Rough figures, taken from calculations and perturbed at random

Calculations on a Va(Hf)-Va(O) pair in ferroelectric orthorhombic HfO2 with approximate HSE06 (remark: v_Hf–v_O(-4) may not be converged; v_Hf(-4) may not be converged; v_Hf can rearrange into a lower defect) yield a binding energy (positive if they attract) (v_Hf(-4) + v_O(0) → v_Hf–v_O(-4)) of 0.28 eV. With approximate HSE06, we obtain for Hf on Ga's site next to Zn on Ga's site in β-Ga2O3 (C2/m) a binding energy (positive if they attract) (between neutral defects) of 3.94 eV. Calculations on a N(O)-Va(O) pair in wurtzite ZnO (P63mc, No. 186) with approximate HSE06 yield a binding energy (positive if they attract) (N_O(-1) + v_O(+2) → N_O–v_O(+1)) of 1.2 eV. Calculations on a C(O)-Ti(Zr) pair in monoclinic ZrO2 with approximate HSE06 yield a binding energy (positive if they attract) (between neutral defects) of 0.58 eV. With approximate HSE06, we obtain for Ga on Hf's site next to La on Zr's site in HfZrO4 (Pc) (an ordered alloy) a binding energy (positive if they attract) (Fermi level at mid-gap) of 0.35 eV. Calculations on an Au(Si)-Te(Si) pair in diamond cubic Si (Fd-3m, No. 227) with approximate HSE06 yield a binding energy (positive if they attract) (Au_Si(-1) + Te_Si(0) → Au_Si–Te_Si(-1)) of 2.14 eV. Calculations on a Ge(Si)-Va(Si) pair in 4H-SiC with approximate HSE06 (remark: Ge_Si–v_Si can rearrange into a lower defect; v_Si can rearrange into a lower defect) yield a binding energy (positive if they attract) (Fermi level at mid-gap) of -0.2 eV. Calculations on a B(Si)-C(O) pair in alpha-quartz SiO2 with approximate HSE06 yield a binding energy (positive if they attract) (B_Si(-1) + C_O(-1) → B_Si–C_O(-2)) of -0.7 eV. Calculations on an Al(C)-C(i) pair in diamond (C) with approximate HSE06 (remark: Al_C–C_i(+2) has rearranged away from the named sites) yield a binding energy (positive if they attract) (Al_C(+1) + C_i(+1) → Al_C–C_i(+2)) of 4.07 eV. With approximate HSE06, we obtain for a vacancy of N next to a vacancy of Si in Si2N2O (Cmc21) (remark: v_N–v_Si(-3) can rearrange into a lower defect; v_N–v_Si(-3) may not be converged; v_N–v_Si can rearrange into a lower defect; v_N can rearrange into a lower defect; the host may rearrange around v_Si(-2); v_Si can rearrange into a lower defect) a binding energy (positive if they attract) (v_N(-1) + v_Si(-2) → v_N–v_Si(-3)) of 4.81 eV. Calculations on a Cd(Ga)-Si(Ga) pair in wurtzite GaN (P63mc, No. 186) with approximate HSE06 yield a binding energy (positive if they attract) (between neutral defects) of 3.42 eV. With approximate HSE06, we obtain for a C(N)-Va(N) pair in wurtzite AlN (P63mc, No. 186) a binding energy (positive if they attract) (between neutral defects) of 2.82 eV.